Machine-learning estimates, not calculations

Calculations on Pm-3m MgAu(110) on Pm-3m HfRu(110) with ML-r2SCAN+rVV10 yield a work of separation per unit area of 3.4 J m⁻².